Learned estimates of DFT results for materials that may not exist.

ML-GGA-PBEsol run on Ca₂YCd₂ [I4/mmm], (105) slab finished: work function φ = 3.18 eV
ML-r²SCAN run on La₂Pd₃Ga [R-3m], (0001) slab finished: work function φ = 2.56 eV
ML-r²SCAN run on V20SbAs3 [P-421m], (001) surface finished: work function φ = 4.03 eV
ML-r²SCAN run on Rb₃Si₁₉B₄ [P-43n], (110) slab finished: work function φ = 3.67 eV